Surrogate-model predictions

{"formula": "α-quartz SiO2", "sg": "P3_221, No. 154", "case": "pair made of Si-site Y and a K interstitial", "xc": "estimated HSE06", "association energy (isolated defects minus complex) for (Y_Si-K_i)^{0} from Y_Si^{-} + K_i^{+} [eV]": 1.43}
{"formula": "rhombohedral LiTaO3", "sg": "R3c, No. 161", "case": "interstitial Hf (Hf_i) diffusion, +2 charge state", "xc": "ML-predicted r2SCAN", "migration barrier [eV]": 2.02}
{"formula": "hexagonal BN", "case": "pair made of antisite B on the N sublattice and N-site Br", "xc": "estimated HSE06", "association energy (isolated defects minus complex) for (B_N-Br_N)^{2-} from B_N^{2-} + Br_N^{0} [eV]": 1.01}
{"formula": "rutile GeO2", "sg": "P42/mnm", "case": "As on O's site next to Ti on Ge's site", "xc": "estimated HSE06", "association energy (isolated defects minus complex) for (As_O-Ti_Ge)^{5+} from As_O^{5+} + Ti_Ge^{0} [eV]": 0.47}
{"formula": "monoclinic HfO2", "sg": "P21/c", "case": "W on Hf's site next to interstitial C", "xc": "ML-predicted HSE06", "association energy (isolated defects minus complex) for (W_Hf-C_i)^{-} from W_Hf^{0} + C_i^{-} [eV]": 1.44}
{"formula": "corundum (Al2O3)", "case": "pair made of a Cu interstitial and interstitial O", "xc": "ML-predicted HSE06", "remark": "shallow levels aren't counted", "(+/0) defect level above the top of the valence band [eV]": 3.74}
{"formula": "InGaZnO4", "sg": "P2/m", "case": "Se on O's site next to a vacancy of In, an ordered alloy", "xc": "ML-predicted HSE06", "association energy (isolated defects minus complex) for (Se_O-V_In)^{3-} from Se_O^{0} + V_In^{3-} [eV]": 0.99}
{"formula": "anatase (TiO2)", "case": "pair made of Ti-site Sc and Ti-site Sn", "xc": "surrogate HSE06", "association energy (isolated defects minus complex) for (Sc_Ti-Sn_Ti)^{0} from Sc_Ti^{0} + Sn_Ti^{0} [eV]": -0.01}
{"formula": "wurtzite ZnO", "case": "pair made of Zn-site Ca and a Li interstitial", "xc": "ML-predicted HSE06", "association energy (isolated defects minus complex) for (Ca_Zn-Li_i)^{+} from Ca_Zn^{0} + Li_i^{+} [eV]": 0.06}
{"formula": "sinoite (Si2N2O)", "case": "pair made of O-site C and O-site Cl", "xc": "surrogate HSE06", "remark": "shallow levels aren't counted", "(0/-) defect level above the top of the valence band [eV]": 3.25}
{"formula": "zircon-type HfSiO4", "sg": "I4_1/amd, No. 141", "case": "interstitial Ar (Ar_i) diffusion, neutral", "xc": "ML-HSE06", "migration barrier [eV]": 0.18}
{"formula": "3C-SiC", "sg": "F-43m", "case": "Mg on C's site next to Se on C's site", "xc": "ML-HSE06", "remark": "shallow levels aren't counted", "(2+/+) defect level above the top of the valence band [eV]": 0.77}
{"formula": "wurtzite GaN", "sg": "P6_3mc, No. 186", "case": "pair made of Ga-site Li and interstitial N", "xc": "ML-HSE06", "association energy (isolated defects minus complex) for (Li_Ga-N_i)^{+} from Li_Ga^{0} + N_i^{+} [eV]": 3.47}
{"formula": "Ge-I", "case": "pair made of a Sb substitutional and a Cl interstitial", "xc": "surrogate HSE06", "association energy (isolated defects minus complex) for (Sb_Ge-Cl_i)^{+} from Sb_Ge^{+} + Cl_i^{0} [eV]": 0}
{"formula": "wurtzite AlN", "case": "pair made of N-site O and a Cr interstitial", "xc": "estimated HSE06", "remark": "shallow levels aren't counted", "(4+/3+) defect level above the top of the valence band [eV]": 0.05}
{"formula": "diamond cubic Si", "sg": "Fd-3m", "case": "C on Si's site next to interstitial K", "xc": "surrogate HSE06", "association energy (isolated defects minus complex) for Fermi energy at mid-gap [eV]": -0.21}
{"formula": "zinc blende ZnS", "sg": "F-43m, No. 216", "case": "interstitial F (F_i) diffusion, +1 charge state", "xc": "ML-estimated r2SCAN", "migration barrier [eV]": 1.36}
{"formula": "baddeleyite (ZrO2)", "case": "pair made of Zr-site Fe and Zr-site Si", "xc": "ML-predicted HSE06", "association energy (isolated defects minus complex) for Fermi energy at mid-gap [eV]": 0.28}
{"formula": "rhombohedral YOF", "sg": "R-3m, No. 166", "case": "interstitial Nb (Nb_i) diffusion, +3 charge state", "xc": "ML-predicted HSE06", "migration barrier [eV]": 2.05}
{"formula": "ordered Hf0.5Zr0.5O2", "sg": "Pc, No. 7", "case": "pair made of Hf-site La and Hf-site Sc, compositionally ordered alloy", "xc": "ML-estimated HSE06", "remark": "shallow levels aren't counted", "(0/2-) defect level above the top of the valence band [eV]": 1.28}
{"formula": "C-type Y2O3", "case": "pair made of Y-site Al and Y-site Sc", "xc": "ML-HSE06", "association energy (isolated defects minus complex) for (Al_Y-Sc_Y)^{-} from Al_Y^{-} + Sc_Y^{0} [eV]": 0.16}
{"formula": "zinc blende InP", "sg": "F-43m, No. 216", "case": "pair made of In-site Al and P-site N", "xc": "ML-estimated HSE06", "association energy (isolated defects minus complex) for Fermi energy at the valence band edge [eV]": 0}
{"formula": "zinc blende BAs", "case": "pair made of As-site Te and a H interstitial", "xc": "surrogate HSE06", "association energy (isolated defects minus complex) for neutral defects [eV]": 1.77}
{"formula": "β-Ga2O3", "sg": "C2/m", "case": "C on Ga's site next to Cl on O's site", "xc": "surrogate HSE06", "association energy (isolated defects minus complex) for (C_Ga-Cl_O)^{2+} from C_Ga^{+} + Cl_O^{+} [eV]": 0.4}
{"formula": "zinc blende GaP", "sg": "F-43m, No. 216", "case": "pair made of P-site N and Ga-site Nb", "xc": "ML-predicted HSE06", "association energy (isolated defects minus complex) for (N_P-Nb_Ga)^{-} from N_P^{0} + Nb_Ga^{-} [eV]": 0.5}
{"formula": "cuprite Cu2O", "case": "pair made of Cu-site As and a Cu vacancy", "xc": "ML-predicted HSE06", "association energy (isolated defects minus complex) for (As_Cu-V_Cu)^{0} from As_Cu^{+} + V_Cu^{-} [eV]": 0.77}
{"formula": "C", "sg": "Fd-3m, No. 227", "case": "pair made of a N substitutional and a Zn substitutional", "xc": "ML-estimated HSE06", "association energy (isolated defects minus complex) for (N_C-Zn_C)^{-} from N_C^{+} + Zn_C^{2-} [eV]": 4.52}
{"formula": "SnO2", "sg": "P42/mnm", "case": "Ta migration by the interstitial mechanism, rutile, charge +1", "xc": "ML-r2SCAN", "migration barrier [eV]": 1.65}
{"formula": "rock salt MgO", "case": "pair made of O-site Cl and O-site N", "xc": "ML-estimated HSE06", "remark": "shallow levels aren't counted", "(4+/2+) defect level above the top of the valence band [eV]": 0.09}